Neural-network predictions for possibly hypothetical materials (not simulated directly):

ML-r2SCAN meta-GGA run on C11H16ClNO3 (P-1) finished: static dielectric constant = 3.9
ML-r2SCAN+U and HSE06 run on Cl6Mn2Zn (P42/mnm) finished: static dielectric constant = 8